formula, space group, case, theory, remark, result
CrGe₂₃O₄₈, "P1, No. 1", -, ML-r2SCAN+U, -, bulk elastic modulus 86 GPa
(Al₀.₆₆B₀.₃₄)₂O₃ glass, -, -, ML-r2SCAN+rVV10, a learned potential made the glass, material density 2.78 g cm⁻³
CuNi₃Si₄ (copper nickel silicide), "Pm, No. 6", (011)-oriented surface, ML-r²SCAN, -, r²SCAN adsorption energy of O -0.76 eV
amorphous Si91Zr6W3 oxide, -, -, ML-r2SCAN+rVV10, a learned potential made the glass, formation energy per atom -2.99 eV per atom
magnesium titanium silicon oxide glass (Mg₀.₅₄Ti₀.₂₅Si₀.₂₁O₁.₄₆), -, -, an ML model of a learned potential, -, mass density ρm 3.23 g cm⁻³
amorphous Si61Mg39 oxynitride with 33% N, -, -, ML-r²SCAN, a learned potential made the glass, ε(0) 8.0
"LaAlYSrON glass (16.8 at.% La, 14.2 at.% Al, 8.6 at.% Y, 3.4 at.% Sr, 45.6 at.% O and 11.4 at.% N)", -, -, ML-r2SCAN+rVV10, a learned potential made the glass, formation energy per atom -3.09 eV per atom
"GeLaScON glass (15.4 at.% Ge, 13.8 at.% La, 11.4 at.% Sc, 41 at.% O and 18.4 at.% N)", -, -, ML-r²SCAN, a learned potential made the glass, formation energy per atom -2.46 eV per atom